Provenance: each value below was estimated by a machine-learned model emulating the named method, and none was calculated or measured. Some random noise has been added.

Entry for an extra silver atom between lattice sites bound to a vacancy whose nearest neighbours include three C in diamond cubic Si: estimated HSE06 hybrid DFT incremental binding energy (separate cluster and interstitial minus the combined complex, all neutral) = about 4.3 eV.
This section concerns antimony on the S sublattice and a single nickel atom replacing W side by side in 1L-WS₂, whose pair binding energy (neutral charge states, negative if unbound) in estimated HSE06 hybrid DFT is 1.3 eV.
In the case of a Ti–Hf defect pair (Tiᵢ–Hfᵢ) in silicon, the binding energy (positive if they attract) (between neutral defects) from estimated HSE06 hybrid DFT is 1.18 eV.
In estimated HSE06 hybrid DFT, the defect-defect binding energy associated with the nearest-neighbour configuration of a single nickel atom replacing Mo and substitutional tellurium on the S site in 1L-MoS₂ (remark: all defects neutral) is about 0.9 eV.
The value we adopt for the estimated HSE06 hybrid DFT complex binding energy for neutral defects (isolated defects minus complex) of O on Si's site next to interstitial Mo in diamond cubic Si (Fd-3m) is about 2.0 eV.
Next is an interface between V₃Ge and Si (001) containing aluminum substituting for Si (remark: an idealized interface), where estimated r2SCAN meta-GGA puts the minimum segregation energy (interface minus semiconductor interior, at the most favourable site) at about -1.3 eV.
The estimated r2SCAN meta-GGA data give the relaxed work of separation (cost per unit area of detaching the film, with the impurity on the more favourable face) for Rh (111) on LaPO₄ (010) (monazite type) with a sheet density of 5.8e14 boron atoms per cm² between them (remark: not checked against measurements) as 0.5 J m⁻².
